| Compound | Symmetry | System | Theory | Result |
|---|---|---|---|---|
| OsSbS | P21/c, no. 14 | - | ML-r2SCAN | F_vib including zero-point energy at 298 K 2 meV/atom |
| Mn7Sr3Ge13 | C2/m, no. 12 | - | ML-r²SCAN+rVV10 | spontaneous magnetization 0.009 T |
| GdPrCs2O4 | P21/m, no. 11 | - | ML-r²SCAN shifted to the HSE06 gap | theoretical maximum power conversion efficiency of a 0.5 μm thick solar cell from direct absorption 0.0 % |
| BiNb4Sb | I4mm, no. 107 | - | ML-r2SCAN | root-mean-square Fermi velocity 3.46 ×10⁵ m/s |
| La3P4Cu4 | Immm, no. 71 | - | ML-r²SCAN+rVV10 | best-axis ρλ 22.7 ×10⁻¹⁶ Ω m² |
| TiZn2F7 | C2/c, no. 15 | - | ML-r²SCAN shifted to the HSE06 gap | birefringence Δn at 589 nm 0.032 |
| platinum(001)–lead fluoride (110) (fluorite type) interface | - | - | ML-r²SCAN+rVV10 | interfacial distance 2.30 Å |
| GaLuCu2 | Fm-3m, no. 225 | - | ML-r2SCAN | visible light transmittance of a 10 nm film 21.4 % |
| BiNaK2F6 | Fm-3m, no. 225 | - | ML-r2SCAN | specific isochoric heat capacity c_v at T = 298 K 0.550 J g⁻¹ K⁻¹ |
| Bi6Cu2Co6O23 | Cmmm, no. 65 | - | ML-r2SCAN | lowest plasmon frequency 7.4 eV |
| Cs2MgSn2Te2Au2O6 | P21, no. 4 | - | ML-r²SCAN with spin–orbit coupling | conduction-band spin-splitting coefficient α 0.2284 eV Å |
| InTl8LiRb6Cl20 | P1, no. 1 | - | ML-r²SCAN+rVV10 | predicted E_gap with SO coupling 3.14 eV |
| GaCdHgLiO4 | Pc, no. 7 | - | ML-r2SCAN | cell volume per atom 13.4 Å³ per atom |
| Al2NiRuY | I-43m, no. 217 | - | ML-r2SCAN | lateral contraction ratio ν 0.337 |
| Bi4Ba3K5Si4O24 | P-43m, no. 215 | neutral missing oxygen atom | ML-r2SCAN | total magnetic moment difference (cell with one vacancy minus perfect cell) -0.019 μB |
| CuTiTcO6 | Cmmm | - | ML-r2SCAN | ρ 5.27 g/cm³ |
| MoWBiRbO8 | I-4, no. 82 | - | ML-r²SCAN shifted to the HSE06 gap with spin–orbit coupling | linear absorption coefficient (direct transitions, 589 nm) 0.0 per μm |
| Ru3InB | Pm-3m, no. 221 | - | ML-r2SCAN | high-frequency edge of the phonon DOS 632 1/cm |
| Sr6Cd2HgAs6 | Imm2 | - | ML-r²SCAN+rVV10 and r²SCAN | polaronic electron mass 0.125 mₑ |
| C12H19MnBr2N2 | P-1, no. 2 | - | ML-r²SCAN+rVV10 shifted to the HSE06 gap | refractive index in the long-wavelength limit 1.71 |
| Au4Pd2Sn5Ga2AlLa2 | R-3m, no. 166 | - | ML-r2SCAN | root-mean-square Fermi velocity 6.96 ×10⁵ m/s |
| In2Pd8Ge | Immm, no. 71 | - | ML-r2SCAN | visible light transmittance of a 10 nm film 27.4 % |
| NiCaSrN2 | Pmn21, no. 31 | - | ML-r2SCAN | predicted minimum direct band gap 1.03 eV |
| MgCu2SbS4 | I-42m, no. 121 | - | ML-r2SCAN | ε_1 at 633 nm 7.3 |